Estimates for ideal, clean interfaces

1. BaZnO2 (10-10) on a RbAu (110) substrate: ML-estimated r²SCAN+rVV10 separation work 0.89 J/m²
2. Cmcm CaAg(001) on Imma SiB3(110): ML-estimated r²SCAN+rVV10 (remark: this method failed a lab check: work of separation) separation work 2.28 J/m²
3. P6/mmm YSi2(10-11) on F-43m SiGe(110): ML-estimated r²SCAN+rVV10 (remark: this method failed a lab check: work of separation) separation work 1.79 J/m²
4. PtSi (101) on a Ca3VN3 (001) substrate: ML-estimated r²SCAN+rVV10 (remark: this method failed a lab check: work of separation) separation work 2.22 J/m²
5. TaTe4 (100) on a VB (010) substrate: ML-estimated r²SCAN+rVV10 separation work 2.29 J/m²
6. TaS2 (0001) on a ZnSnF6 (01-12) substrate: ML-estimated r²SCAN+rVV10 (remark: this method failed a lab check: work of separation) separation work 0.2 J/m²
7. YSb (100) on a RuSb2 (110) substrate: ML-estimated r²SCAN+rVV10 (remark: this method failed a lab check: work of separation) separation work 0.79 J/m²
8. Fm-3m KF(100) on P6322 BaAl2O4(0001): ML-estimated r²SCAN+rVV10 separation work 1.07 J/m²
9. ZrH2 (101) on a Fe3Al (110) substrate: ML-estimated r²SCAN+rVV10 separation work 2.86 J/m²
10. Nb3Pt (111) on a Ni3Si (111) substrate: ML-estimated r²SCAN+rVV10 separation work 4.16 J/m²
11. NbIr3 (100) on a ZrW2 (100) substrate: ML-estimated r²SCAN+rVV10 separation work 6.34 J/m²
12. Pm (0001) on a LiI (100) substrate: ML-estimated r²SCAN+rVV10 (remark: this method failed a lab check: work of separation) separation work 0.7 J/m²
13. V (110)/In2O3 (0001) (corundum type) interface: ML-estimated r²SCAN+rVV10 (remark: this method failed a lab check: a work of adhesion's change between two substrates) ideal work of separation (W_sep) 4.58 J/m²
14. W5Si3 (110) on a K2PtS2 (001) substrate: ML-estimated r²SCAN+rVV10 (remark: this method failed a lab check: work of separation) separation work 0.5 J/m²
15. CaO2 (001) on a Lu2Si2O7 (010) substrate: ML-estimated r²SCAN+rVV10 separation work 0.99 J/m²
16. VTc (100) on a PrPt2 (111) substrate: ML-estimated r²SCAN+rVV10 separation work 3.78 J/m²
17. Be (0001) on a TiH2 (112) substrate: ML-estimated r²SCAN+rVV10 separation work 2.46 J/m²
18. ScAl3 (100) on a LaRh (010) substrate: ML-estimated r²SCAN+rVV10 separation work 3 J/m²
19. BiTaO4 (010) on a Ba2Bi2O5 (100) substrate: ML-estimated r²SCAN+rVV10 separation work 0.4 J/m²
20. YGa2 (10-11) on a TiB (101) substrate: ML-estimated r²SCAN+rVV10 separation work 3.05 J/m²
21. P213 PtAl(100) on Fm-3m TiN(100): ML-estimated r²SCAN+rVV10 separation work 1.68 J/m²
22. DyH2 (110) on a Pt5Se4 (001) substrate: ML-estimated r²SCAN+rVV10 separation work 2.01 J/m²
23. ZrPtGe (100) on a NaYS2 (10-14) substrate: ML-estimated r²SCAN+rVV10 (remark: this method failed a lab check: work of separation) separation work 1.75 J/m²
24. F-43m TiPtGe(100) on Fm-3m GeTe(100): ML-estimated r²SCAN+rVV10 separation work 1.89 J/m²
25. Fm-3m Co2FeAl(110) on Pm-3m SrTiO3(100): ML-estimated r²SCAN+rVV10 (remark: this method failed a lab check: work of separation) separation work 1.47 J/m²
26. YGe (001) on a Sb (0001) substrate: ML-estimated r²SCAN+rVV10 separation work 0.82 J/m²
27. Pnnm CrB4(101) on P4/mbm V3B2(201): ML-estimated r²SCAN+rVV10 separation work 4.43 J/m²
28. TaGe2 (10-10) on a ScRh3 (111) substrate: ML-estimated r²SCAN+rVV10 separation work 3.88 J/m²
29. Cu (001)/Si-terminated X1 oxyorthosilicate-type La2SiO5 (010) interface: ML-estimated r²SCAN+rVV10 (remark: this method failed a lab check: a work of adhesion's change between two substrates) ideal work of separation (W_sep) 0.92 J/m²
30. AlB2 (0001) on a NdCd (110) substrate: ML-estimated r²SCAN+rVV10 separation work 2.84 J/m²
31. Cmcm HfSi2(021) on Pm-3m RuAl(100): ML-estimated r²SCAN+rVV10 separation work 5.86 J/m²
32. Mg (10-10) on a CaF2 (110) substrate: ML-estimated r²SCAN+rVV10 (remark: this method failed a lab check: work of separation) separation work 0.62 J/m²